Formula & Theory & Remark & Work of separation (WoS) [J m⁻²] \\
\hline
Li(100) [Im-3m]/TaN(100) [Fm-3m] junction, fit 2 & ML-r2SCAN+rVV10 & this method failed a lab check & 1.59 \\
P-31c Ti3O(0001) on P-3m1 CaMg2As2(0001) & ML-r2SCAN+rVV10 & this method failed a lab check & 1.83 \\